Properties predicted by machine learning for known or invented materials (not first-principles results)

cubic TmAu(110)/hexagonal tungsten carbide (10-11) stack | ML-r2SCAN+rVV10 (remark: this method failed a lab check) | ideal work of separation 3.21 J m-2
Pbcn AlTaO4(010) on P6/mmm YSi2(10-11) | ML-r2SCAN+rVV10 (remark: this method failed a lab check) | ideal work of separation 1.09 J m-2
fluorite-type PtIn2(110)/hexagonal aluminum nitride (10-10) stack | ML-r2SCAN+rVV10 (remark: this method failed a lab check) | ideal work of separation 1.56 J m-2
cubic LuMg(100)/hexagonal molybdenum ditelluride (0001) stack, lattice match 2 | ML-r2SCAN+rVV10 (remark: this method failed a lab check) | ideal work of separation 1.30 J m-2
P-3m1 CaI2(0001) on P-3m1 La2O2S(0001) | ML-r2SCAN+rVV10 (remark: this method failed a lab check) | ideal work of separation 0.26 J m-2
orthorhombic Pd3B(010)/orthorhombic zirconium(IV) nitride (100) stack | ML-r2SCAN+rVV10 (remark: this method failed a lab check) | ideal work of separation 2.25 J m-2
Fm-3m ScSe(100) on F-43m InAs(110) | ML-r2SCAN+rVV10 (remark: this method failed a lab check) | ideal work of separation 0.82 J m-2
cubic gallium antimonide (110)/tetragonal hafnium oxide (001) stack | ML-r2SCAN+rVV10 (remark: this method failed a lab check) | ideal work of separation 0.43 J m-2
cubic scandium dodecaboride (110)/hexagonal tungsten disulfide (0001) stack | ML-r2SCAN+rVV10 (remark: this method failed a lab check) | ideal work of separation 0.61 J m-2
cubic cesium lead chloride (110)/cubic zinc gallate (100) stack | ML-r2SCAN+rVV10 (remark: this method failed a lab check) | ideal work of separation 1.16 J m-2
P-3m1 HfTe2(0001) on Fm-3m NbN(100) | ML-r2SCAN+rVV10 (remark: this method failed a lab check) | ideal work of separation 0.89 J m-2
hexagonal zirconium(10-10)/rhombohedral KPrTe2(10-14) stack | ML-r2SCAN+rVV10 (remark: this method failed a lab check) | ideal work of separation 1.41 J m-2